Machine-learning estimates, not calculations

Crystal, Symmetry, System, Method, Remark, Result
ZrSiO4, -, "mobile interstitial Ag, q = +2, zircon-type", ML-predicted HSE06, -, rate-limiting migration barrier 0.27 eV
α-Al2O3, -, nearest-neighbour configuration of a single Mo atom replacing Al and Zr occupying one Al site, ML-HSE06, -, binding energy (positive if they attract) (Mo_Al(-2) + Zr_Al(-1) → Mo_Al–Zr_Al(-3)) 1.32 eV
β-Ga2O3, -, complex of indium substituting for gallium and a manganese atom occupying a gallium site, surrogate HSE06, -, "binding energy, neutral complex from neutral partners 0.04 eV"
ZnSe, F-43m, "diffusing In interstitials carrying total charge +3, zinc-blende", ML-predicted r2SCAN, -, diffusion barrier 1.19 eV
fluorite CeO2, -, one Ba atom in place of a host Ce atom next to In at a site normally held by Ce, estimated HSE06, shallow levels aren't counted, charge transition level (-1/-2) below the conduction band minimum 2.15 eV
ferroelectric orthorhombic HfO2, -, substitutional Y on the Hf site and a vacant Hf site on neighbouring sites, ML-HSE06, -, binding energy at E_F = the conduction band's bottom -0.44 eV
B3 AlAs, -, C on Al's site next to Lu on Al's site, ML-predicted HSE06, -, complex binding energy with E_F at the conduction band's bottom 0.51 eV
β-Si3N4, -, interstitially diffusing Mn [+3], estimated r2SCAN, -, migration energy 0.24 eV
sinoite (Si2N2O), -, Zn_Si substitutional defect directly beside S at a site normally held by N, ML-predicted HSE06, -, binding energy for E_F pinned at the conduction band's bottom -0.43 eV
silicon, -, interstitial Li atom paired with S substituting for Si at nearest-neighbour distance, ML-estimated HSE06, -, binding energy for E_F pinned at mid-gap 0.35 eV
bulk 2H-WS2, -, substitutional Ti on the W site next to Y on the W sublattice, ML-HSE06, -, complex binding energy with E_F at the conduction band's bottom -1.65 eV
SiC, -, "interstitial Mo in charge state +2, 3C", ML-predicted r2SCAN, -, kinetic barrier to long-range diffusion 2.24 eV